Predictions of a model fitted to DFT for known or invented materials (not calculations)

With ML-DD-RSH-CAM, we obtain for Li substituting for Zn in monoclinic ZnP2S6 (C2/c) (remark: further charges may be stable) a transition level above valence band (0/-1) of 0.69 eV.

Calculations on Cu2SiSe3(010) covered by hexagonal MoS2(0001) with ML-r²SCAN+rVV10 with HSE06 band edges yield a valence offset (film less substrate) of -0.02 eV.

With ML-r²SCAN with HSE06's shift, we obtain for S0.36Ga0.26Se0.21Te0.17 glass (remark: a learned potential made the glass; this method failed a lab check) a predicted Tauc gap of 1.02 eV.

Calculations on Ia-3 Lu2O3(100) on P3221 SiO2(01-11) with ML-r²SCAN+rVV10 with HSE06 band edges yield a valence offset (film less substrate) of 2.04 eV.

Calculations on As0.85S0.15 glass with ML-DFT-HSE06 (remark: a learned potential made the glass) yield a predicted gap without tail states of 1.75 eV.

With ML-r²SCAN+U, we obtain for orthorhombic CsRhFeF6 (Imma) a mean electron effective mass of 3.1 m_e.

Calculations on crystalline W3Ti/a-ZrO2 with ML-DFT-r2SCAN (remark: a learned potential made the glass; this method failed a lab check) yield an effective work function of 3.85 eV.

With ML-DFT-r2SCAN, we obtain for HfNbNi2Si4 (P4mm) a bulk modulus of 176 GPa.